Estimates from a network trained on simulations (not simulated directly):

ML-r2SCAN+rVV10 run on a-Si0.93Ca0.07O0.477N0.969 (remark: a learned potential made the glass) finished: Young's modulus = 184 GPa
ML-G0W0 with spin-orbit coupling run on SrSi7Tc4H8Ru [I-4m2, no. 119] finished: estimated band gap = 0.98 eV
an ML model of a dielectric-dependent hybrid with spin–orbit coupling run on KSb0.5Ta0.5O3–BaGe0.75Ti0.25O3 heterointerface grown on YGa0.25Lu0.75O3(001) (remark: this method failed a lab check) finished: conduction band offset of BaTi0.25Ge0.75O3 with respect to KTa0.5Sb0.5O3 = -1.24 eV
ML-r2SCAN with HSE06's shift run on amorphous 75.5Ta2O5-18.2ZrO2-6.4Al2O3 (mol%) (remark: a learned potential made the glass; this method failed a lab check) finished: estimated optical band gap (Tauc) = 4.71 eV